# Output of a DFT surrogate for possibly hypothetical materials (not simulated directly)

1. V3GaRuRh3 (space group P3m1): ML-DFT-r2SCAN formation enthalpy -0.5 eV/atom
2. Sr₃SiO₅ (101̄0) surface (space group P6₃mc, #186): ML-r2SCAN+rVV10 E_surf 1.2 J/m^2
3. NiAl(110) on top of CeO₂(110): ML-r2SCAN+rVV10 with HSE06 band edges electron injection barrier 0.7 eV
4. Ba₃Sr₃FeRuC₈ (space group Immm, #71): ML-DFT-r2SCAN estimated VBM–CBM gap 0.0 eV
5. CaMg₃Mn₄O₈ (space group P2, #3): ML-DFT-r2SCAN orientation-averaged linear expansion coefficient α(300 K) 12 ×10⁻⁶ K⁻¹
6. amorphous Si22Te78: ML-r2SCAN+D3 (remark: a learned potential made the glass) per-atom formation energy 0.1 eV/atom
7. amorphous Zr₂₃.₉Y₁₃.₄O₅₂N₁₀.₇: ML-r2SCAN with HSE06's shift (remark: a learned potential made the glass; this method failed a lab check) estimated optical band gap (Tauc) 3.7 eV
8. CuCrTeO6 (space group Cc): ML-DFT-HSE06 ion-clamped dielectric constant 5.7
9. Ga₂BiSbTe₂ (021) surface (space group Cc, #9), from the bulk band edges: ML-r2SCAN+rVV10 ionization energy 4.8 eV
10. amorphous Na-doped SiO₂ (4 cation % Na): ML-r2SCAN with HSE06's shift (remark: a learned potential made the glass; this method failed a lab check) estimated optical band gap (Tauc) 7.8 eV
11. ScGa₂AlO₆ (space group R3, #146): ML-DFT-r2SCAN high-frequency dielectric constant ε_∞ (r2SCAN) 3.9
12. Zr₁₂Al₃Te₁₂S (010) surface (space group Immm, #71): ML-DFT-PBEsol work function 4.1 eV